Surrogate-model predictions for real and hypothetical materials (not simulated directly).

ML-hybrid DFT (HSE06) predicts that GaCuFr₄Te₄ in I222, orthorhombic has an estimated band-gap energy of 2.11 eV. ML-hybrid DFT (HSE06) gives Zn₈Ta₇O₂₈P in Pm, monoclinic an estimated band-gap energy of 5.32 eV. ML-GW (G0W0@r2SCAN) gives Ga₂CaSe₂S₂ in R3̄m, rhombohedral an estimated band-gap energy of 2.73 eV. ML-hybrid DFT (HSE06) gives BAsO₄ in P3₁21, trigonal an estimated band-gap energy of 6.54 eV. ML-hybrid DFT (HSE06) gives AcScB₂O₆ in R3̄, rhombohedral an estimated band-gap energy of 6.57 eV. ML-hybrid DFT (HSE06) predicts that Cu₆NaAgS₄ in C2/m, monoclinic has an estimated band-gap energy of 1.11 eV. ML-DD-r2SCANH with spin-orbit coupling gives SnZn₂SiN₄ in Pmn2₁, orthorhombic an estimated band-gap energy of 2.93 eV. ML-hybrid DFT (HSE06) gives Ag₆Fe₃Ti₃O₁₄ in P2₁, monoclinic an estimated band-gap energy of 2.24 eV. ML-hybrid DFT (HSE06) gives Sn₉Sb₆OSe₂ in Cm, monoclinic an estimated band-gap energy of 0.00 eV. ML-hybrid DFT (HSE06) gives HfHgAg₂S₄ in I4̄2m, tetragonal an estimated band-gap energy of 1.79 eV. ML-hybrid DFT (HSE06) predicts that AlRb₁₈Se₄I₁₃ in C2/m, monoclinic has an estimated band-gap energy of 3.08 eV. ML-hybrid DFT (HSE06) gives SnAg₂SiS₄ in Pmn2₁, orthorhombic an estimated band-gap energy of 2.36 eV. ML-hybrid DFT (HSE06) predicts that SnTl₄Ge₃P₄H₁₂I₁₂ in P1, triclinic has an estimated band-gap energy of 1.93 eV. ML-hybrid DFT (HSE06) gives CuN₂F₂ in C2/m, monoclinic an estimated band-gap energy of 4.60 eV. ML-hybrid DFT (HSE06) gives Sc₃Zn₈Sb₄MoO₂₄ in P1̄, triclinic an estimated band-gap energy of 1.49 eV. ML-hybrid DFT (HSE06) gives TaLiK₂S₂Se₂ in Fdd2, orthorhombic an estimated band-gap energy of 3.19 eV. ML-hybrid DFT (HSE06) predicts that C14H15PPtS in Pc has an estimated band-gap energy of 3.50 eV. ML-hybrid DFT (HSE06) gives MgPd in P2₁3, cubic an estimated band-gap energy of 0.00 eV. ML-hybrid DFT (HSE06) predicts that C6H12F2CrN4O4 in P21/c has an estimated band-gap energy of 3.99 eV. ML-GW (G0W0@HSE06) predicts that MgCu₂GeSe₃O in Cm, monoclinic has an estimated band-gap energy of 1.30 eV. ML-hybrid DFT (HSE06) predicts that Pm₂SiO₄Se in Pbcm, orthorhombic (remark: 4f levels left out) has an estimated band-gap energy of 3.53 eV. ML-hybrid DFT (HSE06) predicts that Ta₉S₁₆ in P3̄m1, trigonal has an estimated band-gap energy of 0.00 eV. ML-hybrid DFT (HSE06) predicts that BaAcB3 in Fmmm has an estimated band-gap energy of 0.00 eV. ML-hybrid DFT (HSE06) predicts that NiY₂Ge₂ in Cmmm, orthorhombic has an estimated band-gap energy of 0.00 eV. ML-hybrid DFT (HSE06) gives CuHoSb₂ in P4/nmm, tetragonal (remark: 4f levels left out) an estimated band-gap energy of 0.00 eV. ML-hybrid DFT (HSE06) predicts that HTaS3 in C2/c has an estimated band-gap energy of 1.84 eV. ML-hybrid DFT (HSE06) gives RbAg2YCl6 in R3 an estimated band-gap energy of 4.29 eV. ML-hybrid DFT (HSE06) predicts that TlRa2YCu2O7 in P4/mmm has an estimated band-gap energy of 1.91 eV. ML-hybrid DFT (HSE06) gives Co₂AgSbS₄ in I4̄2m, tetragonal an estimated band-gap energy of 1.61 eV. ML-hybrid DFT (HSE06) predicts that Ba₃MgGa₈Se₁₆O₄₈ in P1, triclinic has an estimated band-gap energy of 5.43 eV. ML-HSEsol predicts that Lu2Ge2O7 in Fd-3m has an estimated band-gap energy of 5.31 eV. ML-G0W0 with spin-orbit coupling gives BaRbP in Pnma, orthorhombic an estimated band-gap energy of 1.98 eV.